Estimates for ideal, clean interfaces

| compound | method | remark | work of separation [J/m2] |
|---|---|---|---|
| Au(110) (Fm-3m)/Li2S(111) (Fm-3m) | estimated r2SCAN+rVV10 | this method failed a lab check: work of separation | 0.8 |
| SrHg(111) (Pm-3m)/ScPt(110) (Pm-3m) | estimated r2SCAN+rVV10 | - | 1.7 |
| I4/m Zr5Te4(110) on P-62m Pd2Ge(10-10) | estimated r2SCAN+rVV10 | - | 1.7 |
| TiAl3(101) (I4/mmm)/ScVO4(110) (I4_1/amd) | estimated r2SCAN+rVV10 | this method failed a lab check: work of separation | 2.2 |
| Cd2GeAs4(001) (Pnma)/MgSc2S4(100) (Fd-3m) | estimated r2SCAN+rVV10 | - | 0.6 |
| Sr(10-11) (P6_3/mmc)/Y2BiO2(001) (I4/mmm) | estimated r2SCAN+rVV10 | - | 2 |
| Bi2OS2(001) (P4/nmm)/NaBr(100) (Fm-3m) | estimated r2SCAN+rVV10 | - | 0.3 |
| InGaAs2(001) (P-4m2) [zincblende (100)]/AlNbO4(001) (C2/m) | estimated r2SCAN+rVV10 | - | 0.5 |